These calculated values have been blurred a little, so none is exact

Cl_i [+1] in SnO2 [P42/mnm] (rutile) was studied in approximate HSE06, where its activation energy for migration (along [0 0 1]) equals 0.83 eV.

Within approximate HSE06, Be on Ga's site next to Fe on Ga's site in wurtzite GaN [P63mc] is found to have a 0/-1 level, VBM-referenced of 0.73 eV.

In substituting Zn and migrating via a Zn vacancy with charge -1 in ZnO (wurtzite) was studied in approximate r2SCAN, where its rate-limiting migration barrier (within the (0 0 1) plane) equals 1.35 eV.

Within approximate HSE06, a single Te atom replacing As with the Sn-on-Ga substitution as its nearest neighbour in zinc-blende GaAs is found to have a charge-neutral pair binding energy of -0.11 eV.